{"compound": "Sr2Sn", "space_group": "No. 62", "system": "(101) facet, from the bulk band edges", "method": "ML-DFT (r2SCAN)", "ionization energy [eV]": 3.0}
{"compound": "Sr2Hf4O9F2", "space_group": "C2/m", "system": "(201) surface, from the bulk band edges", "method": "ML-DFT (r2SCAN)", "ionization energy [eV]": 6.7}
{"compound": "SrAg2Te2", "space_group": "Pnma", "system": "(001) surface, from the bulk band edges", "method": "ML-r²SCAN+rVV10", "ionization energy [eV]": 4.4}
{"compound": "CsMg4Sb2P", "space_group": "No. 123", "system": "(001) facet, from the bulk band edges", "method": "ML-r²SCAN+rVV10", "ionization energy [eV]": 2.3}
{"compound": "Ca2LaCuSe4", "space_group": "Cmcm", "system": "(110) surface, from the bulk band edges", "method": "ML-r²SCAN+rVV10", "ionization energy [eV]": 4.8}
{"compound": "CaFe2(SeO3)4", "space_group": "P1", "system": "(011) surface, from the bulk band edges", "method": "ML-hybrid DFT (HSE06)", "ionization energy [eV]": 7.7}
{"compound": "ordered Mg0.75Zn0.25S", "space_group": "No. 31", "system": "(010) facet, from the bulk band edges", "method": "ML-DFT (r2SCAN)", "ionization energy [eV]": 6.8}
{"compound": "RaSr3Zn4Mo8O32", "space_group": "No. 139", "system": "(112) facet, from the bulk band edges", "method": "ML-hybrid DFT (HSE06)", "ionization energy [eV]": 8.2}
{"compound": "Sc2Tl3In3Rh2O12", "space_group": "No. 46", "system": "(110) facet, from the bulk band edges", "method": "ML-DFT (r2SCAN)", "ionization energy [eV]": 4.6}
{"compound": "KFeCl4", "space_group": "Pnma", "system": "(100) surface, from the bulk band edges", "method": "ML-r²SCAN+U+rVV10", "ionization energy [eV]": 7.5}
{"compound": "CaGe(PO4)2", "space_group": "No. 12", "system": "(001) facet, from the bulk band edges", "method": "ML-DFT (r2SCAN)", "ionization energy [eV]": 5.1}
{"compound": "C16H12BrNO3", "space_group": "No. 2", "system": "(100) facet, from the bulk band edges", "method": "ML-r²SCAN+rVV10", "ionization energy [eV]": 5.5}